Estimates from a network trained on simulations for possibly hypothetical materials

[ML-r2SCAN+U] Na3Ti2MoO6 (space group C2/m): hole effective mass mp* = 5.6 m₀
[ML-r2SCAN+rVV10] Ba3CoO (space group R-3c): Drude plasma frequency = 1.57 eV
[ML-HSE06] CsVS3 (space group P21/m): estimated band-gap energy = 1.25 eV
[ML-r2SCAN+rVV10 with HSE06 band edges] hexagonal La (0001)/monoclinic ZnV2O6 (10-1) (remark: this method failed a lab check): barrier height ΦBn = 0.44 eV